In place of calculations or measurements, all entries below give a machine-learned model's estimate of what the named method would yield. Some random noise has been added.

For Pd(111) deposited over 0.43 ML of F on tetragonal zirconia-structured ZrO2(101) (remark: this method failed a lab check: a work of adhesion's change between two substrates), the surrogate r²SCAN+rVV10 separation energy per unit area (after relaxation, impurity kept on the side that minimizes the energy) is 1.5 J/m^2.
Property: relaxed separation energy per unit area; system: NiAl(110)/WB(112) with Mn impurities at 7.8e14 cm⁻² between film and substrate (remark: this method has passed no lab check, and failed one on pairs that react); surrogate r²SCAN+rVV10 value: 4.0 J/m^2.
Evaluating the interfacial work of separation (both surfaces relaxed, impurity retained by the one that binds it more strongly) for Sb(0001) on Mo-ended SrMoO3(001) with 8.8 atoms/nm² of S where the two meet (remark: this method has passed no lab check, and failed one on pairs that react) with surrogate r²SCAN+rVV10 gives about 0.3 J/m^2.
What does surrogate r²SCAN+rVV10 give for the interfacial work of separation (both surfaces relaxed, impurity retained by the one that binds it more strongly) of an overlayer of Mo(110) on TiO2-ended SrTiO3(001) with B at 8.2 atoms per nm² at the buried interface (remark: this method failed a lab check: a work of adhesion's change between two substrates)? 2.9 J/m^2.
Here the work of adhesion (energy per area to part the interface into relaxed surfaces, leaving the impurity where the energy is lower) for the TiN(001)/baddeleyite-structured HfO2(111) interface after the addition of 9.2 atoms/nm² of S (remark: this method failed a lab check: a work of adhesion's change between two substrates) is given by surrogate r²SCAN+rVV10 as 0.3 J/m^2.
Here the separation energy per unit area (after relaxation, impurity kept on the side that minimizes the energy) for RuAl(110) in contact with Sr-ended SrHfO3(101) across an interface containing 7.5 atoms/nm² of S (remark: this method failed a lab check: a work of adhesion's change between two substrates) is given by surrogate r²SCAN+rVV10 as about 0.57 J/m^2.
For the Ir(111)/RuO2(101) interface with 4.1 atoms of N per square nanometre (remark: not checked against measurements), we find the surrogate DFT-r2SCAN interfacial work of separation (both surfaces relaxed, impurity retained by the one that binds it more strongly) to be 1.3 J/m^2.
